# Values estimated by a neural network for possibly hypothetical materials (not first-principles results)

When Sr8Hf8TaC12F12 (I-4m2) is calculated with ML-DFT (r2SCAN), the ΔHf is -2.11 eV/atom.
When monoclinic Ge3(SeO3)2Br2 (C2/m) is calculated with ML-r2SCAN+rVV10, the mh* is 2.05 m_e.
We ran ML-r2SCAN+rVV10 on P21/c MoO2(010) on P-3m1 Rb2PtC2(11-20), fit 2 (remark: this method failed a lab check) and found that its ideal work of separation is 0.82 J m⁻².
When trigonal TlInSnBr6 (thallium indium tin bromide) (P312) is calculated with ML-r2SCAN+rVV10, the bulk modulus is 15.2 GPa.
We ran ML-r2SCAN+rVV10 with HSE06 band edges on 1L Sb2Te3 supported on TiC(100) (remark: this method failed a lab check) and found that its n-type SBH is 0.01 eV.
We ran ML-hybrid DFT (HSE06) on a Zn-for-Cd substitution (Zn_Cd) in tetragonal CdGeP2 (I-42d) (remark: further charges may be stable) and found that its charge-state transition level (0/-) referenced to the VBM is 1.92 eV.
We ran ML-DFT (r2SCAN) on a (100)-oriented surface of orthorhombic LaTaO4 and found that its surface energy γ is 1.12 J m⁻².
We ran ML-DFT (r2SCAN) on crystalline TiPtC2 on amorphous HfO2 (remark: a learned potential made the glass; this method failed a lab check) and found that its eWF is 4.62 eV.
When amorphous zinc boron tungsten oxide (Zn0.55B0.27W0.18O1.495) is calculated with ML-r2SCAN with HSE06's shift (remark: a learned potential made the glass; this method failed a lab check), the estimated Tauc gap energy ET is 4.20 eV.
When orthorhombic Nb7In14IrO37 (niobium indium iridium oxide) (Pnma) is calculated with ML-DFT (r2SCAN), the bulk modulus is 182 GPa.
When the neutral Te vacancy (V_Te) in tetragonal Ti4AgSb3Te4 (P4/nmm) (Te-rich) is calculated with ML-r2SCAN+rVV10, the energy of formation is 2.29 eV.
When a bilayer of Sb2Se3 is calculated with ML-r2SCAN+rVV10 (remark: this method failed a lab check), the W_sep is 0.302 J m⁻².
We ran ML-r2SCAN, averaged at 300 K, over all directions on orthorhombic RbNbO2F2 (Ama2) and found that its ⟨mh*⟩ is 2.08 m_e.
When a film of Ti3AlC2(0001) [P6_3/mmc] on PbSe(100) [Fm-3m] is calculated with ML-r2SCAN+rVV10 with HSE06 band edges (remark: this method failed a lab check), the n-type SBH is -0.02 eV.
We ran ML-DFT (r2SCAN) on Ta2CrIr3 (R-3m) and found that its plasma frequency is 3.01 eV.
We ran ML-r2SCAN+rVV10 on a (001)-oriented surface of orthorhombic In-Sn-Bi compound InSn2Bi (Pmmn) and found that its WF is 4.16 eV.